Neural-network predictions for possibly hypothetical materials.

Mg₂ScZn₄CuSb₅Rh₁₄ (space group P-4m2) by ML-r2SCAN -> (ρλ)_max (worst transport axis) 28 ×10⁻¹⁶ Ω m²
Au₄BiAs₂ (space group Cmcm) by ML-r2SCAN+rVV10 -> (ρλ)_max (worst transport axis) 26 ×10⁻¹⁶ Ω m²
Ti₄C₃Sb (space group R-3m) by ML-r2SCAN -> (ρλ)_max (worst transport axis) 39 ×10⁻¹⁶ Ω m²
Sc₉Bi₅O₅ (space group P-1) by ML-r2SCAN -> (ρλ)_max (worst transport axis) 135 ×10⁻¹⁶ Ω m²
Hf₂Nb₃Al₅Fe₅ (space group I4mm) by ML-r2SCAN -> (ρλ)_max (worst transport axis) 67 ×10⁻¹⁶ Ω m²
Sm3Ir3Ga8 (space group Immm) by ML-r2SCAN -> (ρλ)_max (worst transport axis) 34 ×10⁻¹⁶ Ω m²
Sc₂ZrFe₃Ge₃ (space group Pnma) by ML-r2SCAN -> (ρλ)_max (worst transport axis) 55 ×10⁻¹⁶ Ω m²
Y₃Hf₃Sn₈Pt₄ (space group Cm) by ML-r2SCAN -> (ρλ)_max (worst transport axis) 55 ×10⁻¹⁶ Ω m²